{"formula": "YHf4Mg3Ag8", "sg": "Pnnn", "xc": "ML-r2SCAN", "formation enthalpy [eV/atom]": -0.11}
{"formula": "Zn10GeAs4", "sg": "R-3m", "xc": "ML-r2SCAN", "formation enthalpy [eV/atom]": -0.05}